# Values estimated by a neural network for real and hypothetical materials

ML-HSE06+SOC predicts that the In0.875Al0.125P/In0.25Al0.5Ga0.25As0.9375Sb0.0625 heterojunction on a (001) InP substrate (remark: this method failed a lab check) has a band offset CBM(second layer) − CBM(first layer) of 0.1 eV.
an ML model of the study of adsorption in HSE06 (starting from r²SCAN's structures) predicts that the (001) surface of Zr2IrZn (P21/m) has an adsorption energy E_ads of CO calculated with the HSE06 hybrid functional of -2.1 eV.